| Formula | Space group | System | Functional | Remark | Result |
|---|---|---|---|---|---|
| MoO3 | R3c | (11-20) surface | ML-r2SCAN+rVV10 | - | ionization energy 8.4 eV |
| Tb2MgRh6Al7Si2 | Cmmm, #65 | - | ML-DFT-r2SCAN | - | phonon-limited resistivity at 300 K 24 μΩ cm |
| monolayer MoTe2 on Nb2CS2 | - | - | ML-r2SCAN+rVV10 with HSE06 band edges | this method failed a lab check | electron barrier 1.4 eV |
| melt-quenched amorphous Si$_{0.65}$Y$_{0.35}$O$_{1.153}$N$_{0.448}$ | - | - | ML-DFT-r2SCAN | a learned potential made the glass | formation energy -2.7 eV/atom |